Surrogate-model predictions

Q: What does ML-predicted r2SCAN+rVV10 give for a cubic SrF$_2$(111)/orthorhombic Pb$_3$O$_4$(110) stack?
A: The work of separation is 0.29 J/m².

Q: What does ML-predicted r2SCAN+rVV10 give for a hexagonal Dy(10$\bar{1}$0)/tetragonal Ni$_2$B(211) stack?
A: The work of separation is 3.89 J/m².

Task: estimate the ML-predicted r2SCAN+rVV10 result for an orthorhombic IrGe(001)/cubic LaH$_2$(110) stack.
Answer: work of separation 1.86 J/m²

Q: What does ML-predicted r2SCAN+rVV10 give for a cubic CaTe(100)/cubic MgTe$_2$(100) stack?
A: The work of separation is 0.31 J/m².

Q: What does ML-predicted r2SCAN+rVV10 give for an orthorhombic Cu$_2$SnTe$_3$(010)/rhombohedral NaN$_3$(01$\bar{1}$2) stack (remark: this method failed a lab check: work of separation)?
A: The work of separation is 0.2 J/m².

Q: What does ML-predicted r2SCAN+rVV10 give for a tetragonal InBi(102)/hexagonal Mg(0001) stack?
A: The work of separation is 0.81 J/m².

Task: estimate the ML-predicted r2SCAN+rVV10 result for an orthorhombic ScGe$_2$(001)/tetragonal Cu$_2$WS$_4$(001) stack (remark: this method failed a lab check: work of separation).
Answer: work of separation 0.51 J/m²

Task: estimate the ML-predicted r2SCAN+rVV10 result for a cubic KNiF$_3$(100)/orthorhombic SrHfO$_3$(010) stack.
Answer: work of separation 2.3 J/m²

Q: What does ML-predicted r2SCAN+rVV10 give for I4/mcm Nb5Ge3(110) on Fm-3m ScB12(110)?
A: The work of separation is 4.71 J/m².

Task: estimate the ML-predicted r2SCAN+rVV10 result for a cubic V$_3$Sb(111)/cubic LaB$_6$(111) stack.
Answer: work of separation 3 J/m²

Task: estimate the ML-predicted r2SCAN+rVV10 result for a monoclinic TaAs$_2$(10$\bar{1}$)/yellow TlI(001) stack (remark: this method failed a lab check: work of separation).
Answer: work of separation 0.44 J/m²

Q: What does ML-predicted r2SCAN+rVV10 give for a cesium hexachlorostannate (110)/copper zinc germanium sulfide (110) stack?
A: The work of separation is 0.24 J/m².

Task: estimate the ML-predicted r2SCAN+rVV10 result for a CsCl-type PrMg(100)/monoclinic Bi$_2$In$_4$S$_9$(100) stack (remark: this method failed a lab check: work of separation).
Answer: work of separation 2.42 J/m²

Task: estimate the ML-predicted r2SCAN+rVV10 result for a MAX-phase Zr$_2$InN(10$\bar{1}$0)/orthorhombic Ni$_3$B(001) stack.
Answer: work of separation 2.95 J/m²

Q: What does ML-predicted r2SCAN+rVV10 give for Fm-3m LaS(100) on Fm-3m NaH(100) (remark: this method failed a lab check: work of separation)?
A: The work of separation is 0.43 J/m².

Task: estimate the ML-predicted r2SCAN+rVV10 result for an antifluorite Ir$_2$P(110)/orthorhombic MgSiN$_2$(100) stack (remark: this method failed a lab check: work of separation).
Answer: work of separation 2.13 J/m²